Estimates, from a fitted model

Columns: ML-estimated formation enthalpy [eV per atom]; ML-estimated volume per atom V₀ [Å³]
UTeO4: -2.5, 15.49
Si4U: -0.32, 17.04
Mn3U7: -0.05, 18.43
PaOsF9 (protactinium osmium fluoride): -2.9, 14.78
InTh3O10 (indium thorium oxide): -3.1, 14.15
U2MnSi3 (uranium manganese silicide): -0.51, 17.61
Th3Cd2Hg4Te12 (thorium cadmium mercury telluride): -0.75, 33.5
PuC (plutonium carbide): -0.37, 16.22
Th2O5: -3.9, 14.20
U3Ge (uranium germanide): -0.25, 21.1
EuPoSeCl3: -1.5, 28.5
USO5: -2.4, 14.90
AcAlS3 (actinium aluminum sulfide): -2.0, 22.3
U2O3 (uranium oxide): -3.4, 14.75
UWO5 (uranium tungsten oxide) (Pbcm): -2.9, 13.91
Tb4NpAl3Ga12Ni: -0.55, 18.64